ML-r²SCAN gives Cu3As (I-4) a perceptual lightness L* of 79.3.
ML-r²SCAN shifted to the HSE06 gap gives Mo8TaU4Cs13O45 (P-1) a threshold energy for direct absorption of 1 per micrometer of 4.53 eV.
ML-r²SCAN predicts that Pt4Pd3In2 (C2/m) has a N(EF) of 0.552 per eV per atom.
ML-r²SCAN shifted to the HSE06 gap predicts that GaZn(SO4)2 (C2/m) has a refractive index in the long-wavelength limit of 1.70.
ML-r²SCAN+U shifted to the HSE06 gap gives Mo2FeK7AsO16 (P312) a n (E ∥ c, λ = 589 nm) of 1.84.
ML-r²SCAN+rVV10 shifted to the HSE06 gap gives Sr6Sb3As (P2_1/c) a refractive-index anisotropy at 589 nm of 0.26.
ML-r²SCAN+SOC gives C11H9Br2NO5 (P-1) a valence-band spin-splitting constant of 0.0000 eV Å.
ML-r²SCAN+rVV10 gives HfCa15Sb14As3 (R-3m) a bare Drude plasma energy of 2.77 eV.
ML-r²SCAN predicts that CaCoIn4 (Pmma) has a normalized volume derivative of the magnetic moment, (V/M)(dM/dV) of 6.39.
ML-r²SCAN predicts that Ba3BO3As (P6_3/mmc) has an effective mass of holes in the c direction of 0.270 mₑ.
ML-r²SCAN gives PtZr3N (P6_3/mmc) a reflectivity for light of wavelength 550 nm of 49.3 %.
ML-r²SCAN predicts that AlGa5La6 (Immm) has a bulk modulus of 54 GPa.
ML-r²SCAN gives WMo3Bi8O24 (Cc) a Debye temp. of 300 K.
ML-r²SCAN predicts that In2Ba2Se5 (Pbca) (at 300 K) has a wavenumber below which vibrational modes carry 50% of the heat current of 23.4 1/cm.
ML-r²SCAN+rVV10 gives TcK2Br5Cl (I4mm) an effective hole mass parallel to the ab plane of 1.71 mₑ.